Neural-network predictions for real and hypothetical materials:

We ran ML-r2SCAN meta-GGA on a (203)-oriented surface of tetragonal Ta3RhPt2 (P4/mmm) and found that its adsorption energy of O by r2SCAN is -2.52 eV.
We ran ML-r2SCAN meta-GGA on a (001)-oriented surface of tetragonal ordered Na0.875Li0.125 (P4/nmm) and found that its adsorption energy of H by r2SCAN is -0.17 eV.
We ran ML-RPBE on a (10-11)-oriented surface of rhombohedral Ag3Pd2Sn (R32) and found that its adsorption energy of H by RPBE is 0.02 eV.
We ran an ML model of the study of adsorption in HSE06 (starting from r2SCAN's structures) on a (100)-oriented surface of tetragonal titanium phosphide (TiP) (I41md) and found that its adsorption energy of H by HSE06 is -0.30 eV.
When a (31-1)-oriented surface of monoclinic Rb2LiBO3 (C2) is calculated with an ML model of the study of adsorption in HSE06 (starting from r2SCAN's structures), the adsorption energy of H by HSE06 is 0.41 eV.
We ran an ML model of the study of adsorption in HSE06 (starting from r2SCAN's structures) on a (102)-oriented surface of orthorhombic Te4P3Os2Br3 (Pmc21) and found that its adsorption energy of F by HSE06 is -0.47 eV.
When a (0001)-oriented surface of trigonal Mg6Sn2Ge (P-3m1) is calculated with an ML model of the study of adsorption in HSE06+D4 (starting from r2SCAN's structures), the adsorption energy of F by HSE06+D4 is -1.32 eV.
We ran an ML model of the study of adsorption in HSE06 (starting from r2SCAN's structures) on a (010)-oriented surface of orthorhombic Y6AlS4 (Cmcm) and found that its adsorption energy of O by HSE06 is -3.09 eV.
We ran an ML model of the study of adsorption in HSE06 (starting from r2SCAN's structures) on a (100)-oriented surface of triclinic Cs8Mo3O12(AsO4) (P-1) and found that its adsorption energy of H by HSE06 is -2.68 eV.
We ran an ML model of the study of adsorption in HSE06 (starting from r2SCAN's structures) on a (121)-oriented surface of tetragonal Ti2Ga3 (P4/m) and found that its adsorption energy of H by HSE06 is -0.75 eV.
When the (0001) surface of CdZnMo2N4 (P-3m1) is calculated with an ML model of the study of adsorption in HSE06+D4 (starting from r2SCAN's structures), the adsorption energy of Cl by HSE06+D4 is -1.26 eV.
We ran an ML model of the study of adsorption in HSE06+D4 (starting from r2SCAN's structures) on a (001)-oriented surface of tetragonal SrGaAl (P4/nmm) and found that its adsorption energy of H by HSE06+D4 is -0.08 eV.
We ran ML-RPBE on a (114)-oriented surface of tetragonal Fe2NiAu (P4/mmm) and found that its adsorption energy of O by RPBE is -0.25 eV.
We ran an ML model of the study of adsorption in HSE06 (starting from r2SCAN+rVV10's structures) on the (0001) surface of Zr3Be4Bi2 (P-3m1) and found that its adsorption energy of S by HSE06 is -1.13 eV.
We ran an ML model of the study of adsorption in HSE06 (starting from r2SCAN's structures) on the (10-10) surface of Al3H7S (P3m1) and found that its adsorption energy of S by HSE06 is 0.05 eV.
When a (010)-oriented surface of orthorhombic TiTaB2 (Amm2) is calculated with ML-BEEF-vdW, on RPBE's structures, the adsorption energy of H by BEEF-vdW is -0.98 eV.
We ran ML-RPBE on a (10-14)-oriented surface of rhombohedral magnesium metasilicate (MgSiO3) (R32) and found that its adsorption energy of OH by RPBE is 1.56 eV.
When a (001)-oriented surface of tetragonal MnTiN2 (P4/mmm) is calculated with ML-BEEF-vdW, on RPBE's structures, the adsorption energy of H by BEEF-vdW is -0.06 eV.
We ran an ML model of the study of adsorption in HSE06+D4 (starting from r2SCAN's structures) on a (0001)-oriented surface of hexagonal ScY2 (P63/mmc) and found that its adsorption energy of Cl by HSE06+D4 is -3.40 eV.
We ran an ML model of the study of adsorption in HSE06 (starting from r2SCAN's structures) on a (001)-oriented surface of orthorhombic Nb2Pt3 (Immm) and found that its adsorption energy of OH by HSE06 is -0.55 eV.
When the (20-1) surface of Ni2CoSe4 (C2/m) is calculated with ML-RPBE, the adsorption energy of CO by RPBE is -0.48 eV.
We ran ML-RPBE on a (91-1)-oriented surface of monoclinic Y8P4S3 (C2/m) and found that its adsorption energy of H by RPBE is -0.45 eV.
When a (3-10)-oriented surface of triclinic Ta9Fe2Ge7W3 (P1) is calculated with ML-RPBE, the adsorption energy of N by RPBE is -1.70 eV.
When the (001) surface of Ce2Pt2Ga (P2) is calculated with an ML model of the study of adsorption in HSE06+D4 (starting from r2SCAN's structures), the adsorption energy of H by HSE06+D4 is -0.56 eV.
When a (010)-oriented surface of monoclinic MgZn2Te3 (Cc) is calculated with ML-r2SCAN meta-GGA, the adsorption energy of O by r2SCAN is 1.07 eV.
When the (110) surface of Sr3CN3 (P4/mmm) is calculated with an ML model of the study of adsorption in HSE06+D4 (starting from r2SCAN's structures), the adsorption energy of Cl by HSE06+D4 is -2.77 eV.
We ran an ML model of the study of adsorption in HSE06+D4 (starting from r2SCAN's structures) on a (10-11)-oriented surface of rhombohedral Nb2Mn3Ga (R-3m) and found that its adsorption energy of CO by HSE06+D4 is -2.62 eV.
When the (101) surface of Tm2Ni3In5 (Ibam) is calculated with an ML model of the study of adsorption in HSE06+D4 (starting from r2SCAN's structures), the adsorption energy of OH by HSE06+D4 is -1.47 eV.
When the (11-20) surface of Ba4Fe3Mo3O14 (R3m) is calculated with ML-RPBE, the adsorption energy of H by RPBE is -0.53 eV.
When a (041)-oriented surface of orthorhombic Mg8Sn2P2Ru5Rh (Pbam) is calculated with an ML model of the study of adsorption in HSE06+D4 (starting from r2SCAN's structures), the adsorption energy of CO by HSE06+D4 is -2.62 eV.
We ran ML-r2SCAN meta-GGA on a (100)-oriented surface of cubic Tb6Ti4Al3Zn6 (F-43m) and found that its adsorption energy of O by r2SCAN is -3.58 eV.
We ran an ML model of the study of adsorption in HSE06 (starting from r2SCAN's structures) on the (001) surface of MnRh9 (P21) and found that its adsorption energy of H by HSE06 is -0.68 eV.